Wherever a method is named below, the value is a machine-learned estimate of what it would give, not a calculation or measurement. Some random noise has been added.

For H_i–C_As in cubic BAs, the binding energy of the complex (neutral pair from neutral constituents, > 0 is attractive) at the surrogate HSE06 level of theory is 2.89 eV.
The surrogate HSE06 prediction for the E_b (> 0 is attractive) for neutral defects of a hydrogen–palladium defect pair (H_{O}–Pd_{i}) in bixbyite indium oxide (Ia-3, no. 206) is 2.5 eV.
Our surrogate HSE06 estimate of the binding energy (positive if they attract) (between neutral defects) for the Ag–Te complex (Ag_Hf–Te_O) in monoclinic hafnium(IV) oxide is about 3.7 eV.
The surrogate HSE06 functional places the E<sub>b</sub> (positive if bound) for neutral defects for the Te-Al pair (Te<sub>O</sub>–Al<sub>i</sub>) in monoclinic HfO<sub>2</sub> at -0.2 eV.
Going by surrogate HSE06, the Eb for neutral defects (energy cost of separating the pair) for Au_i–Zr_i in 3C-GaP should be about 2.0 eV.
Using surrogate HSE06, we find that the binding energy of the complex (positive means attraction) for neutral defects for the Hfᵢ-Ca_Al complex in alpha-Al₂O₃ is 6.4 eV.
Checked the surrogate HSE06 neutral complex binding energy for one rhenium atom in place of a host W atom next to palladium substituting for W in 1L WSe2 and got 1.2 eV.
With exchange and correlation described by surrogate HSE06, the E_bind (positive if bound) for neutral pair from neutral constituents for a nearest-neighbor Li_Al–As_O pair in alpha-aluminum(III) oxide (R-3c, No. 167) is 2.9 eV.
